Learned estimates of DFT results (not simulated directly)

Q: What does ML-DFT (PBEsol) give for the (101) surface of YCa2Ge [P42/n]?
A: The work function φ is 2.86 eV.